Source of all values: a machine-learned model estimating the named method's output, not calculations or measurements. Some random noise has been added.

The entry for a Zr–Li defect pair (Zr_i–Li_i) in Ge (germanium) records the estimated hybrid DFT (HSE06) association energy (neutral defects, positive if bound) as about 1.05 eV.
Applied to the RuO2/Ge(100) heterointerface hosting the Zr interstitial (remark: an idealized interface), estimated DFT (r2SCAN) gives the segregation energy per atom (most stable interface position minus a position inside the semiconductor) as -7.86 eV.
Within estimated hybrid DFT (HSE06), the association energy (neutral defects, energy cost of separating the pair) for the complex formed by substitutional Ru and a Co interstitial (Ru_Ge–Coᵢ) in diamond-cubic Ge comes to about 1.0 eV.
As for a layer of Pd(111) on a substrate of HfO2(210) (polar orthorhombic hafnia structure) with 2.6e14 S atoms per square centimetre sandwiched between them (remark: not checked against measurements), the relaxed work of separation (impurity left on the energetically preferred surface) with estimated DFT (r2SCAN) comes out at 0.49 J/m^2.
For reference, the estimated DFT (r2SCAN) work of separation for In(101) on TiN(110) (rock salt structure) with P at an areal density of 6.6 nm^-2 trapped beneath the film (remark: not checked against measurements) is 0.8 J/m^2.
Question: For Yb on Si(100) with an extra W atom between lattice sites at the interface (remark: an idealized interface), what is the dopant segregation energy (positive if the dopant prefers the semiconductor interior to every interface site) in estimated DFT (r2SCAN)? Answer: -1.22 eV.
With estimated hybrid DFT (HSE06), the binding energy (positive if they attract) (between neutral defects) for the complex formed by a vacancy on the O sublattice and P replacing O in wurtzite BeO (P63mc) is about 3.66 eV.
System: the interface between W(110) and SrO-terminated SrTiO3(001) (cubic perovskite structure) containing 11.5 atoms/nm² of Mn (remark: not checked against measurements); functional: estimated DFT (r2SCAN); relaxed work of separation: 1.5 J/m^2.
For a system consisting of the F_i defect at the interface of SiGe(110) with an overlayer of Na (remark: an idealized interface), the estimated DFT (r2SCAN) best-site segregation energy (interface minus semiconductor interior) is -3.37 eV.
The value we adopt for the estimated hybrid DFT (HSE06) binding energy of the added interstitial of a single S interstitial bound to the As3V complex in Si-I (remark: all defects neutral) is 2.30 eV.
Estimated DFT (r2SCAN) puts the segregation energy per atom (most stable interface position minus a position inside the semiconductor) for the Cd/Si(111) heterointerface hosting the Pd interstitial (remark: an idealized interface) at -1.75 eV.
What does estimated r2SCAN+rVV10 give for the relaxed film-substrate work of separation of a layer of Ag(111) on a substrate of CaMoO4(112) (scheelite structure) with S impurities at 1.2e15 cm⁻² sandwiched between them (remark: this method failed a lab check: a work of adhesion's change between two substrates)? about 0.50 J/m^2.
Within estimated r2SCAN+rVV10, the relaxed adhesion energy (work per area to split the interface, minimized over which surface keeps the impurity) for the Cu(111)/B-terminated HfB2(0001) (aluminium diboride structure) interface after the addition of O impurities at 6.5e14 cm⁻² (remark: this method has passed no lab check, and failed one on pairs that react) comes to 1.6 J/m^2.
Here the binding energy (positive if they attract) (between neutral defects) for the S_Si–Li_i complex in diamond cubic Si is given by estimated hybrid DFT (HSE06) as 0.6 eV.
Q: What is the estimated r2SCAN+rVV10 work of adhesion (energy per area to part the interface into relaxed surfaces, leaving the impurity where the energy is lower) for Co(0001) deposited over Cl at a dose of 2.6e14 cm^-2 on CaF2(111) (fluorite structure) (remark: this method failed a lab check: a work of adhesion's change between two substrates)? A: 0.4 J/m^2.
